# Surrogate-model predictions for known or invented materials (not first-principles results)

When Sn6IrMo11O48 in No. 8 is calculated with ML-r2SCAN+rVV10, the predicted E_gap is 0.88 eV.
When indium phosphide/In0.8125Al0.0625Ga0.125As (substrate: In0.25Al0.75Sb(001)) is calculated with ML-HSE06+SOC (remark: this method failed a lab check), the conduction band step from InP to In0.8125Al0.0625Ga0.125As is -0.36 eV.
When Zr(HPO3)2 in No. 147 is calculated with ML-r2SCAN and r2SCAN+rVV10, the static dielectric constant is 6.9.
We ran ML-r2SCAN on La28TiSn35Ge16 in No. 36 and found that its ΔE_f is -0.78 eV atom⁻¹.
We ran ML-r2SCAN on the (110) surface of Ac3GaO6 in Cmc21 and found that its valence band maximum below the vacuum level is 4.58 eV.
We ran ML-r2SCAN on the cadmium sulfide (10-10)–Fe3Ge interface and found that its interface energy is 1.86 J m⁻².
We ran ML-r2SCAN+U on Pb2Lu2Bi4O11 in Cm and found that its predicted E_gap is 1.68 eV.
When SiB2CS2 in No. 20 (at 300 K) is calculated with ML-r2SCAN, the κ_lat without phonon-isotope scattering is 125 W/m-K.
We ran ML-r2SCAN with HSE06 band edges on the Mg_Al defect in BaAl4O7 in No. 31 (remark: further charges may be stable) and found that its charge-state transition level (0/+1) referenced to the VBM is 0.70 eV.
We ran ML-r2SCAN on the (0001) surface of Mo3N4 in P-3m1 and found that its work function φ is 7.04 eV.
When the S_As defect in ZnAs2 in No. 96 is calculated with ML-HSE06 (remark: further charges may be stable), the charge-state transition level (-1/0) referenced to the VBM is 1.41 eV.
We ran ML-r2SCAN+rVV10 with HSE06 band edges on a film of triclinic Fe3Al2Si3 (001) on cubic indium phosphide (110) and found that its valence band step from InP to Fe3Al2Si3 is 0.84 eV.
We ran ML-HSE06 on the N_O defect in SrWO4 in No. 88 (remark: further charges may be stable) and found that its charge-state transition level (0/+1) referenced to the VBM is 1.91 eV.
We ran ML-r2SCAN and r2SCAN+rVV10 on Cs8In2O7 in No. 14 and found that its optical dielectric constant is 3.43.
We ran ML-r2SCAN+rVV10 on gold (111) in contact with rock salt-type zirconium carbide (110) (remark: this method failed a lab check) and found that its ideal work of separation is 3.02 J m⁻².
When melt-quenched amorphous Ni–Si–N–H (8 at.% Ni, 66 at.% Si, 22 at.% N and 4 at.% H, mass density 2.537 g cm⁻³) is calculated with ML-r2SCAN (remark: a learned potential made the glass), the zero-frequency dielectric constant is 15.5.